According to ML-r2SCAN+rVV10, Pb$_5$InSe$_6$ [No. 12] has a ρ$_{0λ}$ product of 47.7 ×10⁻¹⁶ Ω m².

According to ML-r2SCAN, As8Pd7Pt [P63/mmc] has a ρ$_{0λ}$ product of 13.3 ×10⁻¹⁶ Ω m².